Estimates from a network trained on simulations

amorphous Al0.7Si0.3O1.2N0.3 on GaN / ML-r2SCAN with hybrid band edges (remark: a learned potential made the glass; this method failed a lab check) / conduction-band offset ΔE_c (barrier for electrons) 2.77 eV
film of amorphous Ba0.6Ga0.4O1.9 on GaN / ML-r2SCAN with hybrid band edges (remark: a learned potential made the glass; this method failed a lab check) / conduction-band offset ΔE_c (barrier for electrons) 1.40 eV